# Learned estimates of DFT results for known or invented materials

We ran ML-r²SCAN on Li$_4$PdGeO$_6$ (space group C2) and found that its density-of-states mass m$_d$* for holes is 5 mₑ.

When RbMnS$_4$ (space group Pnma) is calculated with ML-r²SCAN shifted to the HSE06 gap, the n(0) is 2.7.

When Zr$_5$Ta$_{10}$Te$_8$S$_{16}$ (space group P312) is calculated with ML-r²SCAN+rVV10, the κ$_{min}$ is 0.60 W/(m·K).

We ran ML-r²SCAN on CoSn$_4$ (space group Cmme) and found that its largest atomic magnetic moment is 0.7 μB.

We ran ML-r²SCAN on Ca$_4$TiAl$_3$ (space group P4/mmm) and found that its ε$_2$ at 1.25 eV excluding the intraband (Drude) term is 23.

When TaO(BO$_3$) (space group Pm) is calculated with ML-r²SCAN, the F$_{vib}$ including zero-point energy at 200 K is 89 meV/atom.

When FrAuH$_3$ (space group I4/mmm) is calculated with ML-r²SCAN, the magnetization M is 0.00 μB per atom.

When HgTcI$_2$ (space group R3m) is calculated with ML-r²SCAN+rVV10, the in-plane electron effective mass m*$_{ab}$ is 1.1 mₑ.